Estimates, from a fitted model

ML-estimated average atomic volume [Å³]
NiSiH8O4F6 [P21/c] is 9.01
BH5CON2 is 8.42
Mn4Pr3Ge4 is 20.0
GeAg2Mo3O8 is 11.88
YbNiPd4 is 16.24
Ca2AlRhO5 is 11.87
CsGeBiSe4 is 32.2
GdH2FSe2 is 17.35